A fitted model's guesses (not calculations)

- (NO)F·3HF (Cc): ML-r²SCAN+rVV10 estimated energy band gap 3.65 eV
- Zn3W2O4 (R3m): ML-DFT (r2SCAN) estimated energy band gap 0.00 eV
- La5YN4 (R-3m): ML-DFT (PBEsol) estimated energy band gap 0.00 eV
- NCu2Ga3 (Cmmm): ML-DFT (r2SCAN) estimated energy band gap 0.00 eV